formula	functional	remark	work of separation [J/m²]
Ibam Ba2ZnAs2(110) on P21/c Pt5Se4(001)	ML-r2SCAN+rVV10	this method failed a lab check	1.11